Estimates for ideal, clean interfaces

[ML-r2SCAN+rVV10] RbHoS2(10-14) grown on Te(10-10): work of separation = 0.34 J/m²
[ML-r2SCAN+rVV10] Au(110) grown on TiO(201): work of separation = 2.74 J/m²
[ML-r2SCAN+rVV10] Fd-3m ZrMo2(111) on Fm-3m Li2S(111) (remark: this method failed a lab check: work of separation): work of separation = 1.16 J/m²
[ML-r2SCAN+rVV10] body-centered cubic W(110) grown on GeSe(100) (remark: this method failed a lab check: work of separation): work of separation = 2.11 J/m²
[ML-r2SCAN+rVV10] P4/mmm TiAlN2(001) [rock salt (100)] on Im-3m Fe(111): work of separation = 3.2 J/m²
[ML-r2SCAN+rVV10] Bi4Se3(0001) grown on CaHBr(001) (remark: this method failed a lab check: work of separation): work of separation = 0.24 J/m²
[ML-r2SCAN+rVV10] Ti(0001)/MgB2(10−11) (remark: this method has passed no lab check, and failed one on pairs that react): work of separation = 3.98 J/m²
[ML-r2SCAN+rVV10] Fm-3m AcH2(111) on Fd-3m LiGa(111): work of separation = 1.29 J/m²
[ML-r2SCAN+rVV10] LiGa(110) grown on CuAl2(110): work of separation = 1.56 J/m²
[ML-r2SCAN+rVV10] Nb(110) grown on MgTa2O6(101) (remark: this method failed a lab check: work of separation): work of separation = 2.02 J/m²
[ML-r2SCAN+rVV10] Na(110)/Ti2N(110) (remark: this method has passed no lab check, and failed one on pairs that react): work of separation = 1.16 J/m²
[ML-r2SCAN+rVV10] P4/nmm TmOI(001) on Pnma Sb2S3(100): work of separation = 0.19 J/m²
[ML-r2SCAN+rVV10] P63/mmc Mo2GaC(0001) on Fd-3m LaPt2(110): work of separation = 3.78 J/m²
[ML-r2SCAN+rVV10] YNi2(111) grown on GaP(111)B (remark: this method failed a lab check: work of separation): work of separation = 3.42 J/m²
[ML-r2SCAN+rVV10] K3P(0001) grown on hexagonal MoS2(0001): work of separation = 0.51 J/m²
[ML-r2SCAN+rVV10] body-centered cubic W(100) grown on Tc(10-10): work of separation = 5.59 J/m²
[ML-r2SCAN+rVV10] LaMg3(100) grown on Mo3Ge(100): work of separation = 2.72 J/m²
[ML-r2SCAN+rVV10] Pm-3m LiTl(110) on Cmcm Nb2B3(111): work of separation = 2.01 J/m²
[ML-r2SCAN+rVV10] TiO(20-1) grown on CaS(100) (remark: this method failed a lab check: work of separation): work of separation = 0.7 J/m²
[ML-r2SCAN+rVV10] IrGe(011) grown on TaO2(101): work of separation = 2.01 J/m²
[ML-r2SCAN+rVV10] Ru(0001) grown on SmSF(001) (remark: this method failed a lab check: work of separation): work of separation = 1.95 J/m²
[ML-r2SCAN+rVV10] AuSn4(010) grown on V3B2(100): work of separation = 2.96 J/m²
[ML-r2SCAN+rVV10] Fm-3m YB12(111) on Pm-3m VRh3(100): work of separation = 6 J/m²
[ML-r2SCAN+rVV10] Nb3Au(111) grown on SrH2(001) (remark: this method failed a lab check: work of separation): work of separation = 1.83 J/m²
[ML-r2SCAN+rVV10] Fm-3m Pd(100) on I4/mcm Ni2B(101): work of separation = 4.01 J/m²
[ML-r2SCAN+rVV10] YB2(10-11) grown on BaAg2(011): work of separation = 1.4 J/m²
[ML-r2SCAN+rVV10] Pt2Si(100) grown on LaCuOS(101) (remark: this method failed a lab check: work of separation): work of separation = 1.32 J/m²
[ML-r2SCAN+rVV10] Fm-3m Li2S(110) on Pca21 CoAsS(120): work of separation = 0.63 J/m²
[ML-r2SCAN+rVV10] Ca(001)/NiSi(111) (remark: this method has passed no lab check, and failed one on pairs that react): work of separation = 2.35 J/m²
[ML-r2SCAN+rVV10] TiAl(101) on Si-ended V3Si(111) (A15 structure) (remark: this method has passed no lab check, and failed one on pairs that react): work of separation = 3.5 J/m²
[ML-r2SCAN+rVV10] Nb5Te4(100) grown on Ag3AsS4(010) (remark: this method failed a lab check: work of separation): work of separation = 0.46 J/m²
[ML-r2SCAN+rVV10] BaAgSb(0001) grown on BaMg2Bi2(0001): work of separation = 0.97 J/m²